Machine-learning estimates, not calculations

- TaNi2(001)/Sb2Te(0001) junction: ML-r2SCAN+rVV10 work of separation 1.94 J m-2
- Pt(111) on N-terminated Ta2N(11−21): ML-r2SCAN+rVV10 (remark: this method has passed no lab check, and failed one on pairs that react) work of separation 3.11 J m-2
- Cmcm CrB(021) on Pnnm OsP2(001): ML-r2SCAN+rVV10 (remark: this method failed a lab check: work of separation) work of separation 4.62 J m-2
- HfRu(111)/TlSe(100) junction: ML-r2SCAN+rVV10 (remark: this method failed a lab check: work of separation) work of separation 2.57 J m-2
- NbC(100)/cubic La2O3(110) junction: ML-r2SCAN+rVV10 (remark: this method failed a lab check: work of separation) work of separation 1.08 J m-2
- Ag(111)/YZn(100) junction: ML-r2SCAN+rVV10 work of separation 2.39 J m-2
- WSi2(001)/RbNdS2(0001) junction: ML-r2SCAN+rVV10 (remark: this method failed a lab check: work of separation) work of separation 0.27 J m-2
- Pm-3m PrCd(111) on Fm-3m CaF2(110): ML-r2SCAN+rVV10 (remark: this method failed a lab check: work of separation) work of separation 0.81 J m-2
- Mo3Si(111)/ThO2(111) junction: ML-r2SCAN+rVV10 (remark: this method failed a lab check: work of separation) work of separation 2.23 J m-2
- CoGe2(111)/Pt(110) junction: ML-r2SCAN+rVV10 work of separation 3.81 J m-2
- Ir2P(110)/LiO(11-20) junction: ML-r2SCAN+rVV10 (remark: this method failed a lab check: work of separation) work of separation 2.62 J m-2
- Ni3Si(110)/RhSi(110) junction: ML-r2SCAN+rVV10 work of separation 4.55 J m-2
- Ag(100)/PtSn(10-11) junction: ML-r2SCAN+rVV10 work of separation 2.09 J m-2
- Ta3B2(100)/Zn(10-10) junction: ML-r2SCAN+rVV10 work of separation 3.24 J m-2
- ScGe(001)/ZrSe2(0001) junction: ML-r2SCAN+rVV10 (remark: this method failed a lab check: work of separation) work of separation 0.79 J m-2
- I41/amd TiO2(101) on F-43m NbFeSb(110): ML-r2SCAN+rVV10 work of separation 1.5 J m-2
- In(110)/ZnSiAs2(110) junction: ML-r2SCAN+rVV10 (remark: this method failed a lab check: work of separation) work of separation 0.9 J m-2
- B6As(10-11)/AgCuS(100) junction: ML-r2SCAN+rVV10 work of separation 1.78 J m-2
- VN(100)/LuPd(110) junction: ML-r2SCAN+rVV10 work of separation 2.18 J m-2
- Fm-3m Ca(110) on Im-3m Na(100): ML-r2SCAN+rVV10 work of separation 0.67 J m-2
- As(0001)/InVO4(010) junction: ML-r2SCAN+rVV10 (remark: this method failed a lab check: work of separation) work of separation 0.47 J m-2
- TaN(11-20) [P-62m]/Y2BiO2(103) junction: ML-r2SCAN+rVV10 work of separation 1.62 J m-2
- Ag(001) on Ta2C(01−12): ML-r2SCAN+rVV10 (remark: this method has passed no lab check, and failed one on pairs that react) work of separation 2.61 J m-2
- Pna21 ZnCl2(010) on Imma Zn2SnO4(001) [spinel (100)]: ML-r2SCAN+rVV10 work of separation 1.16 J m-2
- perovskite CaSnO3(100)/K2Te(110) junction: ML-r2SCAN+rVV10 work of separation 0.83 J m-2
- I4/mcm CuAl2(101) on I41/a CaZnF4(101): ML-r2SCAN+rVV10 (remark: this method failed a lab check: work of separation) work of separation 1.41 J m-2
- Pm-3m YZn(100) on Fddd TiGe2(010): ML-r2SCAN+rVV10 work of separation 2.68 J m-2
- P63/mcm Hf5Ge3(10-11) on Pm-3m YPt3(110): ML-r2SCAN+rVV10 work of separation 4.76 J m-2
- Pt2Ge(10-11)/monoclinic HfO2(11-1) junction: ML-r2SCAN+rVV10 (remark: this method failed a lab check: work of separation) work of separation 1.31 J m-2
- TiGa3(001)/CoSn2(110) junction: ML-r2SCAN+rVV10 work of separation 2.05 J m-2
- C2/m Sr2Ru3O10(10-1) on Fd-3m Si(110): ML-r2SCAN+rVV10 (remark: this method failed a lab check: work of separation) work of separation 3.42 J m-2
- W2C(101)/Ti5Si4(100) junction: ML-r2SCAN+rVV10 work of separation 4.87 J m-2